ML estimates.

## β-Ga1.75In0.25O3/β-Al0.75In0.5Ga0.75O3, (−201) orientation, at the in-plane lattice constant of β-Al0.25Ga1.75O3
an ML model of a dielectric-dependent hybrid+SOC results
remark: this method failed a lab check
VBO (β-In0.25Ga1.75O3 − β-Al0.75In0.5Ga0.75O3): -0.2 eV

## film of Ca5Sb3 on GaP(001)
ML-r²SCAN with HSE06 band edges results
remark: this method failed a lab check
electron injection barrier: 0.9 eV

## nickel-tantalum-tungsten amorphous alloy (41 at.% Ni, 35 at.% Ta and 24 at.% W)
ML-r2SCAN meta-GGA results
remark: a learned potential made the glass
gravimetric density: 15.1 g/cm^3

## ordered Ta0.8Nb1.2Te3 (space group P4/mbm, no. 127)
ML-r2SCAN meta-GGA results
E_form: -0.5 eV per atom